A fitted model's guesses for known or invented materials

* titanium tantalum sulfide TiTa2S2 (space group P4/mbm, No. 127): ML-r2SCAN real relative permittivity (n² − k²) at 633 nm 0.8
* ordered Ca2In0.5Ga0.5AgIr (space group Fddd, No. 70): ML-r2SCAN real relative permittivity (n² − k²) at 633 nm -2.8
* intermetallic Ni2TiIn (space group Pmma, No. 51): ML-r2SCAN real relative permittivity (n² − k²) at 633 nm 3.6
* Ba4LaFe3Se8 (space group R-3m): ML-r2SCAN+rVV10 real relative permittivity (n² − k²) at 633 nm 6.7
* intermetallic Zn3Ga3Pd4Pt8 (space group C2/m, No. 12): ML-r2SCAN real relative permittivity (n² − k²) at 633 nm -7.3
* intermetallic SrY2Ir2Zn7 (space group R-3m, No. 166): ML-r2SCAN real relative permittivity (n² − k²) at 633 nm -5.2
* intermetallic ZrAu2Zn (space group P4/mmm, No. 123): ML-r2SCAN real relative permittivity (n² − k²) at 633 nm -4.3
* intermetallic Y3Th21Nb4Rh8 (space group Amm2, No. 38): ML-r2SCAN real relative permittivity (n² − k²) at 633 nm -10.2
* intermetallic RuZn8 (space group I4/mmm, No. 139): ML-r2SCAN real relative permittivity (n² − k²) at 633 nm -1.1
* ordered HfGe0.5Si0.5 (space group P21/m, No. 11): ML-r2SCAN real relative permittivity (n² − k²) at 633 nm 1.3
* intermetallic SrPt2ZnGa2 (space group P-3m1, No. 164): ML-r2SCAN real relative permittivity (n² − k²) at 633 nm -5.4
* V3Mo2Fe (space group P4/mmm): ML-r2SCAN real relative permittivity (n² − k²) at 633 nm -2.0
* intermetallic InGa14Sn (space group Amm2, No. 38): ML-r2SCAN real relative permittivity (n² − k²) at 633 nm -48.3
* intermetallic Th24Ag3Pd9Rh4 (space group P2/m, No. 10): ML-r2SCAN real relative permittivity (n² − k²) at 633 nm -11.1
* intermetallic Pt2RhAl (space group Immm, No. 71): ML-r2SCAN real relative permittivity (n² − k²) at 633 nm -4.5
* Pt2Ir8Al3Ti6Mg3 (space group Cm, No. 8): ML-r2SCAN real relative permittivity (n² − k²) at 633 nm 12.6